Surrogate-model predictions

estimated HSE06 predicts that the Ga_O-Cr_i pair in wurtzite ZnO (remark: shallow levels aren't counted) has a transition level above valence band (+5/+4) of 0.09 eV. estimated HSE06 predicts that a single Te atom replacing As with Ti at a site normally held by Al as its nearest neighbour in zinc-blende AlAs (remark: shallow levels aren't counted) has a transition level above valence band (+1/0) of 1.4 eV. ML-predicted HSE06 gives Fe on Mo's site next to N on S's site in 2H-MoS2 (space group P63/mmc) (remark: shallow levels aren't counted) a ε(0/-1) above the valence band maximum of 0.34 eV. ML-estimated HSE06 predicts that the P-on-Ge substitution directly beside the Ca-on-Ge substitution in rutile GeO2 (remark: shallow levels aren't counted) has a transition level above valence band (0/-1) of 1.06 eV. estimated HSE06 predicts that the Se_O-Na_i pair in monoclinic HfO2 (space group P21/c) (remark: shallow levels aren't counted) has a transition level above valence band (+5/+3) of 0.97 eV. ML-estimated HSE06 predicts that the nearest-neighbour pair of a single K atom replacing Ga and substitutional Br on the N site in wurtzite GaN (remark: shallow levels aren't counted) has a transition level above valence band (+2/+1) of 0.47 eV. surrogate HSE06 predicts that Ni at an interstitial site as a nearest neighbour of the K interstitial in tetragonal SrTiO3 (remark: shallow levels aren't counted) has a ε(+2/+1) referenced to the valence band edge of 2.91 eV. ML-HSE06 predicts that the C_i-Mn_i pair in wurtzite AlN (remark: shallow levels aren't counted) has a thermodynamic -1/-2 level above the valence band of 4.96 eV. ML-predicted HSE06 predicts that an extra, interstitial Na atom beside an extra, interstitial F atom in α-quartz SiO2 (remark: shallow levels aren't counted) has a thermodynamic +1/0 level above the valence band of 0.89 eV. surrogate HSE06 predicts that Sb on Zr's site next to Y on Zr's site in monoclinic ZrO2 (remark: shallow levels aren't counted) has a ε(0/-2) − E_V of 3.76 eV. ML-HSE06 predicts that the Fe_i defect and the Fe_i defect side by side in silicon (remark: shallow levels aren't counted) has a E(+1/0) − E_VBM of 0.73 eV. ML-HSE06 gives the nearest-neighbour pair of the Mn_i defect and Ba substituting for Sn in rutile SnO2 (remark: shallow levels aren't counted) a position of the +1/0 level above the VBM of 2.03 eV. estimated HSE06 predicts that one Co atom in an interstitial position adjacent to Al on the Si sublattice in sinoite (Si2N2O) (remark: shallow levels aren't counted) has a (+1/0) level measured from the valence band maximum of 2.01 eV. ML-predicted HSE06 gives a single O vacancy directly beside a single Cr interstitial in Hf0.5Zr0.5O2 in hafnia's polar orthorhombic form, with Hf and Zr in alternate (001) planes (remark: shallow levels aren't counted) a thermodynamic -2/-4 level above the valence band of 5.49 eV. estimated HSE06 gives a single Si atom replacing C as a nearest neighbour of Zr substituting for C in 4H-SiC (remark: shallow levels aren't counted) a location of ε(+2/+1) above the valence band edge of 1.07 eV. ML-estimated hybrid DFT (HSE06) gives C on Cd's site next to interstitial vanadium (V, which isn't a vacancy) in zinc-blende CdTe (space group F-43m) (remark: shallow levels aren't counted) a transition level above valence band (+3/+1) of 0.39 eV. ML-HSE06 predicts that W on Ga's site next to Zr on Ga's site in beta-Ga2O3 (remark: shallow levels aren't counted) has an energy of the +3/+2 transition above the valence band top of 2.04 eV. ML-HSE06 gives the Cd_Al-F_O complex in α-Al2O3 (remark: shallow levels aren't counted) a thermodynamic charge transition level (+2/+1) from the valence band of 0.04 eV. ML-HSE06 predicts that a Mn atom at an interstitial site paired with a Mn atom at an interstitial site in bixbyite In2O3 (remark: shallow levels aren't counted) has a thermodynamic +3/+2 level above the valence band of 1.34 eV. ML-predicted HSE06 gives Al on the Mg site next to a Cr interstitial in rock-salt MgO (remark: shallow levels aren't counted) a +1/0 charge-state transition energy above the VBM of 6.28 eV. ML-HSE06 hybrid DFT predicts that a pair made of an As dopant on a Ge site and a vanadium dopant on a Ge site in zinc-blende Si0.5Ge0.5 (atomically ordered alloy) (remark: shallow levels aren't counted) has an ε(2+/0) − Ev of 0.21 eV. ML-predicted HSE06 predicts that the nearest-neighbour pair of the La monovacancy and a single Sn atom replacing La in hexagonal La2O3 (space group P-3m1) (remark: shallow levels aren't counted) has a location of ε(-2/-4) above the valence band edge of 3.95 eV. surrogate HSE06 gives Si on the Ga site paired with the Ga vacancy in crystalline InGaZnO4, with Ga and Zn ordered in rows (remark: shallow levels aren't counted) a +1/-2 ionization level above the VBM of 1.38 eV. ML-HSE06 predicts that O substituting for S in the first coordination shell of an extra H atom between lattice sites in zinc-blende ZnS (remark: shallow levels aren't counted) has a thermodynamic charge transition level (+1/-1) from the valence band of 2.35 eV. surrogate HSE06 gives a complex of Ba replacing a Si atom and a C_i interstitial in HfSiO4 (space group I41/amd) (remark: shallow levels aren't counted) a ε(+2/0) − E_V of 3.34 eV. ML-HSE06 gives a complex of a Ta atom occupying a Si site and a H atom at an interstitial site in β-Si3N4 (space group P63/m) (remark: shallow levels aren't counted) a 0/-1 thermodynamic level (from VBM) of 4.59 eV. ML-predicted HSE06 gives a complex of one Ta atom in place of a host Ga atom and Cu substituting for Ga at nearest-neighbour separation in zinc-blende GaAs (remark: shallow levels aren't counted) a +1/0 ionization level above the VBM of 0.02 eV. ML-predicted HSE06 gives a complex of a Fe_W substitution and interstitial beryllium in bulk 2H-WSe2 (remark: shallow levels aren't counted) a location of ε(+2/0) above the valence band edge of 0.15 eV. ML-HSE06 predicts that B on In's site next to Be on In's site in zinc-blende InP (remark: shallow levels aren't counted) has a +1/-1 ionization level above the VBM of 0.07 eV. ML-predicted HSE06 predicts that B on Zr's site next to interstitial F in ZrSiO4 (space group I41/amd) (remark: shallow levels aren't counted) has a transition level above valence band (0/-1) of 1.83 eV. ML-estimated HSE06 predicts that one Sr atom in place of a host B atom next to Zn at a site normally held by B in cubic BAs (remark: shallow levels aren't counted) has a transition level above valence band (0/-1) of 0.93 eV.